# Approximate values from a learned model for possibly hypothetical materials (not calculations)

ML-r²SCAN predicts that La2PtAs8 (P4/mmm) has an unscreened plasma frequency of 4.3 eV.
ML-r²SCAN predicts that hexagonal Co3IrC2 (P6_3/mmc) has an unscreened plasma frequency of 3.8 eV.
ML-r²SCAN predicts that tetragonal CuAuGe (I-4m2) has an unscreened plasma frequency of 6.8 eV.
ML-r²SCAN gives hexagonal Ta3AsSe2 (P-62m) an unscreened plasma frequency of 2.9 eV.
ML-r²SCAN predicts that tetragonal AgPd2Bi (P4/mmm) has an unscreened plasma frequency of 5.6 eV.
ML-r²SCAN+rVV10 predicts that monoclinic Ti2WTe6 (C2/m) has an unscreened plasma frequency of 1.9 eV.
ML-r²SCAN predicts that monoclinic MgAg2Zn2Ga2 (C2/m) has an unscreened plasma frequency of 7.2 eV.
ML-r²SCAN predicts that Sr6Al2Pd9Au (R3m) has an unscreened plasma frequency of 3.1 eV.